Surrogate-model predictions

* 4H-SiC (P63mc), S on C's site next to Sn on C's site: ML-predicted HSE06 E_bind for S_C (q = +2) + Sn_C (q = 0) ⇌ (S_C-Sn_C) (q = +2) (positive if bound) -0.03 eV
* o-hafnium dioxide (Pca2_1, No. 29), (Co_i + V_O) complex: estimated HSE06 E_bind for V_O (q = +2) + Co_i (q = +3) ⇌ (V_O-Co_i) (q = +5) (positive if bound) -0.65 eV
* wurtzite gallium mononitride (P6_3mc, No. 186), (Cu_i + Si_Ga) complex: estimated HSE06 E_bind for neutral defects (positive if bound) 0.93 eV